Estimated by a model fitted to DFT

| Compound | Method | Remark | W_sep [J/m²] |
|---|---|---|---|
| Fm-3m TiN(100) on Pm-3m MgAg(110) | ML-estimated r2SCAN+rVV10 | - | 1.2 |
| Fd-3m LaPt2(111) on Fm-3m Cs2GeF6(111) | ML-estimated r2SCAN+rVV10 | this method failed a lab check: work of separation | 0.7 |